# Learned estimates of DFT results for real and hypothetical materials (not calculations)

Calculations on non-crystalline Sb-Te-Ge (36 at.% Te and 19 at.% Ge, balance Sb) with ML-r2SCAN (remark: a learned potential made the glass) yield an εs of 42.